Neural-network predictions for real and hypothetical materials:

According to an ML model of a dielectric-dependent hybrid + SOC, the junction between β-Al0.75In0.25GaO3 and β-Al1.25Ga0.75O3 grown on β-Ga2O3(001) (remark: this method failed a lab check) has a valence band offset of β-Al0.75In0.25GaO3 with respect to β-Al1.25Ga0.75O3 of 0.2 eV.